Learned estimates of DFT results for known or invented materials:

We ran ML-r²SCAN+rVV10 on a film of hexagonal V2AlC(0001) on hexagonal AuSn(0001), coincidence cell 2 and found that its work function of the film minus that of the substrate is 0.4 eV.
When P42/mnm IrO2(100) on Fm-3m PtIn2(110) is calculated with ML-r²SCAN+rVV10, the work function of the film minus that of the substrate is 1.8 eV.
We ran ML-r²SCAN+rVV10 on I41md TaAs(103) on Pm-3m ScAl3(100), fit 2 and found that its work function of the film minus that of the substrate is 0.7 eV.
We ran ML-r²SCAN+rVV10 on a film of cubic Rh(111) on trigonal Sb2Te(0001) and found that its work function of the film minus that of the substrate is 0.9 eV.
When a film of tetragonal ZrH2(101) on cubic FeNi3(100) is calculated with ML-r²SCAN+rVV10, the work function of the film minus that of the substrate is -1.1 eV.
We ran ML-r²SCAN+rVV10 on a film of tetragonal YSi2(001) on orthorhombic CuSe2(010) and found that its work function of the film minus that of the substrate is -0.7 eV.
We ran ML-r²SCAN+rVV10 on a film of cubic Na(110) on cubic CuAu3(111) and found that its work function of the film minus that of the substrate is -2.3 eV.
We ran ML-r²SCAN+rVV10 on a film of rhombohedral PtCoO2(0001) on hexagonal Ti(0001) and found that its work function of the film minus that of the substrate is 0.6 eV.
When a film of hexagonal Ho(0001) on cubic HfN(100) is calculated with ML-r²SCAN+rVV10, the work function of the film minus that of the substrate is 1.2 eV.
We ran ML-r²SCAN+rVV10 on a film of tetragonal Sn(100) on cubic HoTl(100) and found that its work function of the film minus that of the substrate is 0.6 eV.
When a film of cubic LaSn3(110) on cubic ScAs(100) is calculated with ML-r²SCAN+rVV10, the work function of the film minus that of the substrate is -0.7 eV.
When Fm-3m ThP(100) on R-3m Bi(01-12) is calculated with ML-r²SCAN+rVV10, the work function of the film minus that of the substrate is -1.2 eV.